Estimated by a model fitted to DFT

ML-predicted r2SCAN gives v_Ni-mediated Bi_Ni diffusion in NiSi2 (space group Fm-3m, #225) (fluorite-type) a migration barrier of 3.49 eV.